{"compound": "La5Ag2Te2", "space_group": "Cmce", "system": "neutral Te vacancy", "method": "ML-r²SCAN+rVV10", "total magnetic moment difference (cell with one vacancy minus perfect cell) [Bohr magnetons]": 0.007}
{"compound": "Li2PbSe3", "space_group": "Cmc21", "system": "neutral Li vacancy", "method": "ML-r²SCAN+rVV10", "total magnetic moment difference (cell with one vacancy minus perfect cell) [Bohr magnetons]": 0.112}
{"compound": "Ca₂Sc₂O₅", "space_group": "P3̄m1", "system": "Va_O⁰ defect", "method": "ML-r²SCAN", "total magnetic moment difference (cell with one vacancy minus perfect cell) [Bohr magnetons]": 0.003}
{"compound": "SbScSe3", "space_group": "Pnma", "system": "neutral Se vacancy", "method": "ML-r²SCAN+rVV10", "total magnetic moment difference (cell with one vacancy minus perfect cell) [Bohr magnetons]": 0.001}